Estimated by a model fitted to DFT

According to ML-predicted HSE06, the B_Ga-Ba_Ga pair in wurtzite GaN has a neutral-state association energy of 1.18 eV.
According to ML-predicted HSE06, the Ga_Zr-La_Zr complex in HfZrO4 (space group Pc) (an ordered alloy) (remark: shallow levels aren't counted) has a ε(-2/-4) − E_V of 5.51 eV.
At the ML-HSE06 level, S on P's site next to Sb on Ga's site in zinc-blende GaP (space group F-43m) shows a neutral complex dissociation energy of 0.6 eV.
At the ML-HSE06 level, the nearest-neighbour pair of Cu on the In sublattice and O at an interstitial site in bixbyite In2O3 (space group Ia-3) (remark: shallow levels aren't counted) shows a transition level above valence band (+1/0) of 0.89 eV.
According to ML-predicted HSE06, Cu on Ge's site next to Mn on Ge's site in germanium (remark: shallow levels aren't counted) has a transition level above valence band (-1/-2) of 0.52 eV.
At the ML-predicted HSE06 level, the nearest-neighbour configuration of a single Li atom replacing Ga and the O-on-As substitution in zinc-blende GaAs (remark: shallow levels aren't counted) shows a transition level above valence band (0/-1) of 0.06 eV.
At the surrogate HSE06 level, a nearest-neighbor pair of interstitial K and a S atom occupying an O site in cubic Sc2O3 (remark: shallow levels aren't counted) shows a ε(+5/+3) above the valence band maximum of 1.06 eV.
According to ML-HSE06, one F atom in an interstitial position and Na occupying one Hf site on neighbouring sites in monoclinic HfO2 has a neutral-state association energy of 0.84 eV.
At the ML-estimated HSE06 level, Te at an O site beside a Fe atom occupying a Ga site in monoclinic Ga2O3 shows a stabilization energy of the pair in Fe_Ga(0) + Te_O(+2) → Fe_Ga–Te_O(+2) of 0.38 eV.
At the surrogate HSE06 level, a nearest-neighbor pair of a Ni interstitial and a Pt atom occupying a Si site in c-Si (remark: shallow levels aren't counted) shows a transition level for +1/0 relative to the VBM of 0.25 eV.
According to ML-predicted HSE06, the Cu_i-O_i pair in α-quartz SiO2 has a binding energy (attraction positive) for Cu_i(+1) + O_i(-2) → Cu_i–O_i(-1) of 3.06 eV.
According to ML-predicted r2SCAN, interstitially diffusing Sc, q = +3 in wurtzite AlN has a long-range migration barrier of 1.67 eV.
According to surrogate r2SCAN, mobile interstitial Cr with charge +2 in θ-Al2O3 has a migration energy of 0.72 eV.
At the estimated HSE06 level, substitutional Cl on the Se sublattice paired with a Mo atom occupying a Zn site in zinc-blende ZnSe shows a fixed-charge binding energy (q = 0) of 0.87 eV.
At the surrogate r2SCAN level, the -1 state of the Cu interstitial in 4H-SiC shows a migration barrier of 1.53 eV.
At the estimated HSE06 level, a complex of one Ge atom in place of a host B atom and the Zn-on-B substitution at nearest-neighbour separation in bulk hexagonal BN shows a binding energy of the pair in charge state -2 of -0.36 eV.
At the ML-predicted r2SCAN level, interstitially diffusing Pd in charge state +2 in GeO2 (rutile) shows an activation energy for migration of 0.9 eV.
At the ML-predicted HSE06 level, the 0 state of interstitially diffusing Si in tetragonal ZrO2 shows an activation energy for migration of 1.32 eV.
According to ML-estimated HSE06, one Si atom in place of a host N atom paired with the Be_i defect at nearest-neighbour distance in β-Si3N4 has a pair binding energy (Si_N(-1) + Be_i(0) → Si_N–Be_i(-1)) of 0.99 eV.
At the ML-estimated HSE06 level, beryllium substituting for lanthanum next to interstitial oxygen in hexagonal La2O3 (space group P-3m1) shows a binding energy of the +2 complex of 0.85 eV.
At the estimated HSE06 level, K on Be's site next to Ti on Be's site in wurtzite BeO (space group P63mc) shows a binding energy (positive if they attract) (Fermi level at the valence band's top) of -0.58 eV.
According to ML-estimated HSE06, an interstitial Cr atom and Ga at a site normally held by Zn on neighbouring sites in wurtzite ZnO has a fixed-charge binding energy for Ga_Zn(+1) + Cr_i(0) → Ga_Zn–Cr_i(+1) of 0.05 eV.
At the ML-HSE06 level, a complex of beryllium in place of one yttrium atom and substitutional magnesium on the yttrium sublattice in bixbyite Y2O3 (remark: shallow levels aren't counted) shows an energy of the +1/0 transition below the conduction band bottom of 4.58 eV.
According to ML-estimated HSE06, a Cu_i interstitial beside a F_Te substitution in zinc-blende CdTe (space group F-43m) has an equilibrium binding energy at the conduction band's bottom of 0.79 eV.